Calculated results with some random noise added

Q: What does approximate HSE06 give for interstitial O directly beside the O_C substitutional defect in 4H-SiC in P63mc?
A: The energy gain upon O_C(+2) + O_i(0) → O_C–O_i(+2) is 1.03 eV.